Surrogate-model predictions

the NiO(100)/CuSbS2(100) interface was studied in ML-predicted r2SCAN+rVV10, where its work of separation equals 0.74 J m⁻².
the In2Si2O7(110)/K2PtS2(001) interface was studied in ML-predicted r2SCAN+rVV10, where its work of separation equals 0.45 J m⁻².
the Sr2Ru3O10(10-1)/tetragonal MoO2(001) interface was studied in ML-predicted r2SCAN+rVV10, where its work of separation equals 2.37 J m⁻².
the Ti5Al2C3(0001)/Pt(100) interface was studied in ML-predicted r2SCAN+rVV10, where its work of separation equals 6.27 J m⁻².
Within ML-predicted r2SCAN+rVV10, the Co2MnGa(110)/Nb(100) interface is found to have a work of separation of 4.2 J m⁻².
Within ML-predicted r2SCAN+rVV10, the Ti8C5(01-15)/Ti2O(0001) interface is found to have a work of separation of 4 J m⁻².
Within ML-predicted r2SCAN+rVV10, the Cs2TeBr6(100)/KI(100) interface is found to have a work of separation of 0.14 J m⁻².
P6/mmm SrAg5(10-10) on P63/mmc V2AlC(10-10) was studied in ML-predicted r2SCAN+rVV10, where its work of separation equals 1.48 J m⁻².
Within ML-predicted r2SCAN+rVV10, the CoSi(111)/HoHg(111) interface is found to have a work of separation of 3.28 J m⁻².
Within ML-predicted r2SCAN+rVV10, the CaMg2N2(0001)/CaAgP(0001) interface is found to have a work of separation of 0.73 J m⁻².
the Ti3Ge(110)/Li(110) interface was studied in ML-predicted r2SCAN+rVV10, where its work of separation equals 1.67 J m⁻².
the Ta4AlC3(0001)/NbGe2(10-10) interface was studied in ML-predicted r2SCAN+rVV10, where its work of separation equals 3.94 J m⁻².
Within ML-predicted r2SCAN+rVV10, the Ba3SnO(100)/RuSe2(100) interface (remark: this method failed a lab check: work of separation) is found to have a work of separation of 1.58 J m⁻².
Within ML-predicted r2SCAN+rVV10, the BaAg5(10-10)/Ta2N(11-2-1) interface is found to have a work of separation of 2.26 J m⁻².
the WTe2(001)/ThGe(100) interface was studied in ML-predicted r2SCAN+rVV10, where its work of separation equals 0.76 J m⁻².
Within ML-predicted r2SCAN+rVV10, the Sr2NI(10-11)/rhombohedral Al2O3(11-23) interface is found to have a work of separation of 1.01 J m⁻².
the Hf(0001)/Nb3Si2(110) interface was studied in ML-predicted r2SCAN+rVV10, where its work of separation equals 4.23 J m⁻².
P63/mmc Ti(10-10) on P4/mmm TiAl(101) was studied in ML-predicted r2SCAN+rVV10, where its work of separation equals 3.9 J m⁻².
Within ML-predicted r2SCAN+rVV10, the HfH2(101)/V2GaC(0001) interface is found to have a work of separation of 3.54 J m⁻².
the fcc Co(111)/monoclinic MoO2(010) interface was studied in ML-predicted r2SCAN+rVV10, where its work of separation equals 2.02 J m⁻².
the Ti(10-11)/FeCo(110) interface was studied in ML-predicted r2SCAN+rVV10, where its work of separation equals 5.04 J m⁻².
Within ML-predicted r2SCAN+rVV10, the CaI2(0001)/Cu2HgSiSe4(010) interface is found to have a work of separation of 0.2 J m⁻².
the V2B3(010)/SrMg(111) interface was studied in ML-predicted r2SCAN+rVV10, where its work of separation equals 2.43 J m⁻².
the Si2N2O(110)/AlGaN2(100) [wurtzite (11-20)] interface was studied in ML-predicted r2SCAN+rVV10, where its work of separation equals 3.29 J m⁻².